Estimates for ideal, clean interfaces

ML-r2SCAN+rVV10 gives Ru(10-11) deposited on AlGaN2(100) [wurtzite (11-20)] (remark: this method failed a lab check: work of separation) a work of separation of 2.89 J/m^2.

ML-r2SCAN+rVV10 predicts that BaTiSi3O9(0001) deposited on CdCl2(0001) has a work of separation of 0.47 J/m^2.

ML-r2SCAN+rVV10 gives I41md NbP(001) on F-43m InP(110) (remark: this method failed a lab check: work of separation) a work of separation of 2.78 J/m^2.

ML-r2SCAN+rVV10 predicts that Pmmn Cu3Al(100) on P63/mmc Pt2B(10-10) has a work of separation of 3.3 J/m^2.

ML-r2SCAN+rVV10 gives Im-3m Ta(110) on P-4m2 InGaSb2(001) [zincblende (100)] (remark: this method failed a lab check: work of separation) a work of separation of 2.57 J/m^2.

ML-r2SCAN+rVV10 gives Li(110) deposited on BaSiF6(11-20) (remark: this method failed a lab check: work of separation) a work of separation of 0.76 J/m^2.

ML-r2SCAN+rVV10 gives Ni3Se2(10-11) deposited on ThRh3(111) a work of separation of 2.24 J/m^2.

ML-r2SCAN+rVV10 gives Im-3m Na(110) on P4/nmm SnO(001) (remark: this method failed a lab check: work of separation) a work of separation of 0.35 J/m^2.

ML-r2SCAN+rVV10 gives Ir2P(111) deposited on Mg4Ta2O9(0001) (remark: this method failed a lab check: work of separation) a work of separation of 0.78 J/m^2.

ML-r2SCAN+rVV10 gives CoPt(100) deposited on ThOS(001) (remark: this method failed a lab check: work of separation) a work of separation of 2.04 J/m^2.

ML-r2SCAN+rVV10 gives CuAu(101) on top of diamond-structured C(111) (remark: this method failed its lab check) a work of separation of 1.17 J/m^2.

ML-r2SCAN+rVV10 predicts that Nb3Au(100) deposited on ZrSi2(001) has a work of separation of 3.33 J/m^2.

ML-r2SCAN+rVV10 gives V3Sn(110) deposited on CuInS2(101) (remark: this method failed a lab check: work of separation) a work of separation of 3.35 J/m^2.

ML-r2SCAN+rVV10 predicts that PrMg2(110) deposited on Cs2GeF6(110) (remark: this method failed a lab check: work of separation) has a work of separation of 1.11 J/m^2.

ML-r2SCAN+rVV10 predicts that Na(110) on top of BeAl2O4(100) (remark: this method failed a lab check: a work of adhesion's change between two substrates) has a work of separation of 1.24 J/m^2.

ML-r2SCAN+rVV10 predicts that CuAl(001) deposited on Zr3AlN(001) has a work of separation of 3.23 J/m^2.